These calculated values have been blurred a little, so none is exact.

In the approximate r2SCAN description of a (11-24) grain boundary in ruthenium doped substitutionally with carbon at the site of small local atomic volume, the segregation energy per defect is -0.91 eV.
Turning to a Σ3(111) grain boundary in Mo with O in hole 1 and S in hole 3 and its roomy atom taken out and S for its tight atom, the approximate r²SCAN (Ansatz, on a learned potential's structure, mesh ang: 32) segregation energy per defect amounts to -1.89 eV.
In the case of a Σ = 5 (310) boundary in molybdenum containing sulfur in interstitial void 1, the segregation energy per defect from approximate LDA (Quantum ESPRESSO, on a learned potential's structure) is about -2.60 eV.
Density functional theory with approximate r²SCAN (VASP, on a learned potential's structure, cutoff ev: 450, grain ang: 14, mesh ang: 32, relaxed ang: 10, semicore: True) puts the segregation energy per defect for a Σ5(310) grain boundary in Mo with C in hole 1 and C in hole 2, in a 2-fold cell at about -2.06 eV.
What does approximate r2SCAN give for the segregation energy per defect of a Σ3(111) CSL boundary in W hosting carbon in interstitial void no. 1? about -2.45 eV.
For the segregation energy per defect for a Σ27(552) grain boundary in Mo with S in hole 1, the approximate r²SCAN (Ansatz, on a learned potential's structure, grain ang: 16, mesh ang: 32, relaxed ang: 11) value is about -2.72 eV.
Note that the approximate r²SCAN (VASP, on a learned potential's structure, cutoff ev: 450, grain ang: 13, mesh ang: 32, relaxed ang: 9) segregation energy per defect for the S-doped Cu Σ19(331) grain boundary (large-volume substitutional site, 2× cell) is -0.87 eV.
The approximate r²SCAN (Ansatz, on a learned potential's structure, grain ang: 14, mesh ang: 32, relaxed ang: 10) result for the segregation energy per defect of a Σ5(310) grain boundary in Cu (structure 2) with C at interstitial site 2 is about -0.22 eV.
In this work, the segregation energy per defect for a Σ13(510) grain boundary in Mo with S for its tight atom at the approximate r2SCAN level is about -1.8 eV.
